Crystal & Space group & System & Method & Result \\
\hline
Al6Ir6Ti(0 1 0) surface & Immm & - & ML-RPBE & DFT-RPBE adsorption energy E_ads of C 2.25 eV \\
C8H12O2(0 1 0) surface & P21 & - & an ML model of the study of adsorption in HSE06+D4 (starting from r2SCAN's structures) & ΔE_ads(CO) at the HSE06-D4 level -0.18 eV \\
LuLi2Tl & Fm-3m & (110) surface & ML-DFT-r2SCAN & r²SCAN adsorption energy of C 2.07 eV \\
Th3P4-type Gd3S4(4 1 1) surface & - & - & ML-RPBE & DFT-RPBE adsorption energy E_ads of O -2.36 eV \\